ML-r2SCAN+rVV10 predicts that ZnAlOx glass (Zn:Al = 64:36) (remark: a learned potential made the glass) has a formation energy per atom of -2.23 eV atom⁻¹.
ML-r2SCAN+rVV10 predicts that Ga–In–Se glass (14 at.% Ga, 10 at.% In and 76 at.% Se) (remark: a learned potential made the glass) has a formation energy per atom of -0.30 eV atom⁻¹.
ML-r2SCAN+rVV10 gives Hf-Zr-Ba-O-N glass (cation ratio Hf:Zr:Ba = 48:41:11, N/(N+O) = 0.5) (remark: a learned potential made the glass) a formation energy per atom of -2.63 eV atom⁻¹.
ML-r2SCAN+rVV10 predicts that Hf-Ca-O-N glass (cation ratio Hf:Ca = 88:12, N/(N+O) = 0.5) (remark: a learned potential made the glass) has a formation energy per atom of -2.67 eV atom⁻¹.
ML-DFT (r2SCAN) gives glassy Ni–Zr–Ta (52 at.% Ni, 28 at.% Zr and 20 at.% Ta) (remark: a learned potential made the glass) a formation energy per atom of -0.21 eV atom⁻¹.
ML-r2SCAN+rVV10 predicts that hafnium strontium oxide glass (Sr/(Hf+Sr) = 0.23) (remark: a learned potential made the glass) has a formation energy per atom of -3.68 eV atom⁻¹.
ML-r2SCAN+rVV10 gives Ga–In–Ge–Te glass (19 at.% Ga, 6 at.% In, 46 at.% Ge and 29 at.% Te) (remark: a learned potential made the glass) a formation energy per atom of -0.02 eV atom⁻¹.
ML-r2SCAN+rVV10 gives Si–Sb–Te glass (15 at.% Si, 28 at.% Sb and 57 at.% Te) (remark: a learned potential made the glass) a formation energy per atom of 0.03 eV atom⁻¹.
ML-r2SCAN+rVV10 predicts that InGaHfOx glass (In:Ga:Hf = 54:36:10) (remark: a learned potential made the glass) has a formation energy per atom of -2.08 eV atom⁻¹.
ML-r2SCAN+rVV10 gives SiN glass (atomic ratio Si:N = 85:15, 2.189 g/cc) (remark: a learned potential made the glass) a formation energy per atom of 0.03 eV atom⁻¹.
ML-r2SCAN+rVV10 predicts that SiZrCaOx glass (Si:Zr:Ca = 70:25:5) (remark: a learned potential made the glass) has a formation energy per atom of -3.14 eV atom⁻¹.
ML-r2SCAN+rVV10 predicts that In–Ge–Sb–Te glass (10 at.% In, 34 at.% Ge, 17 at.% Sb and 39 at.% Te) (remark: a learned potential made the glass) has a formation energy per atom of 0.02 eV atom⁻¹.
ML-r2SCAN+rVV10 predicts that SiCN glass (atomic ratio Si:C:N = 57:14:29, 2.512 g/cc) (remark: a learned potential made the glass) has a formation energy per atom of -0.33 eV atom⁻¹.
ML-r2SCAN+rVV10 predicts that MgSiAlOx glass (Mg:Si:Al = 62:22:16) (remark: a learned potential made the glass) has a formation energy per atom of -3.02 eV atom⁻¹.
ML-r2SCAN+rVV10 gives InSrSiOx glass (In:Sr:Si = 61:23:16) (remark: a learned potential made the glass) a formation energy per atom of -2.30 eV atom⁻¹.
ML-r2SCAN+rVV10 gives Ti–Ba–S glass (57 at.% Ti, 10 at.% Ba and 33 at.% S) (remark: a learned potential made the glass) a formation energy per atom of -0.99 eV atom⁻¹.
ML-DFT (r2SCAN) gives Cu–Mg–Ge–N glass (33 at.% Cu, 22 at.% Mg, 31 at.% Ge and 14 at.% N) (remark: a learned potential made the glass) a formation energy per atom of -0.08 eV atom⁻¹.
ML-r2SCAN+rVV10 gives Si₀.₃₂₉C₀.₅₀₆N₀.₁₆₅:H glass (15 at.% H, 2.897 g/cc) (remark: a learned potential made the glass) a formation energy per atom of -0.02 eV atom⁻¹.
ML-r2SCAN+rVV10 gives Zr-Al-Hf-O-N glass (cation ratio Zr:Al:Hf = 64:25:11, N/(N+O) = 0.5) (remark: a learned potential made the glass) a formation energy per atom of -2.53 eV atom⁻¹.
ML-DFT (r2SCAN) gives Co–B–P glass (51 at.% Co, 13 at.% B and 36 at.% P) (remark: a learned potential made the glass) a formation energy per atom of -0.21 eV atom⁻¹.
ML-r2SCAN+rVV10 gives ZnSiGaOx glass (Zn:Si:Ga = 58:29:13) (remark: a learned potential made the glass) a formation energy per atom of -2.14 eV atom⁻¹.
ML-DFT (r2SCAN) predicts that amorphous Fe63P20Co17 (remark: a learned potential made the glass) has a formation energy per atom of -0.12 eV atom⁻¹.
ML-r2SCAN+rVV10 predicts that Ge–P–Te glass (44 at.% Ge, 36 at.% P and 20 at.% Te) (remark: a learned potential made the glass) has a formation energy per atom of 0.12 eV atom⁻¹.
ML-DFT (r2SCAN) predicts that glassy Co–Fe–Ta (59 at.% Co, 24 at.% Fe and 17 at.% Ta) (remark: a learned potential made the glass) has a formation energy per atom of 0.06 eV atom⁻¹.